At the ML-r2SCAN level, GaCo35Sr11CeB24 (Cm, #8) shows an estimated Eg of 0.0 eV.
According to ML-r2SCAN+rVV10, H15C22N4O3F4 (P21/c) has an estimated Eg of 1.2 eV.
At the ML-r2SCAN level, ZrHf5C6 (P-3m1, #164) shows an estimated Eg of 0.0 eV.
At the ML-r2SCAN+rVV10 level, Sn4AgY7Te12 (P-3m1, #164) shows an estimated Eg of 0.0 eV.